ML-r2SCAN+rVV10 gives Zn₄Li₃SbS₈ (space group No. 81) an effective mass of holes of 1.16 m_0.

ML-DFT-r2SCAN gives HfRh3 on Ga2AsSb(001) a specific interface energy γi of 0.34 J/m^2.

ML-DFT-HSE06 gives Li₃SnNp (space group No. 162) a predicted band-gap energy of 0.04 eV.

ML-DFT-HSE06 predicts that GaBiLaCsO₆ (space group No. 8) has a predicted band-gap energy of 2.03 eV.

ML-DFT-r2SCAN predicts that Pt₁₁AlY₄La₃ (space group No. 10) has a predicted band-gap energy of 0.00 eV.

ML-DFT-r2SCAN gives AlBeSi₂Ge₂N₅O₃ (space group No. 36) a shear modulus μ of 104 GPa.

ML-r2SCAN+rVV10 predicts that the (130) surface of GaFe₃O (space group No. 63) has a work function of 4.42 eV.

ML-r2SCAN+rVV10 predicts that GaPoI (space group No. 14) has a ΔHf of -0.42 eV atom⁻¹.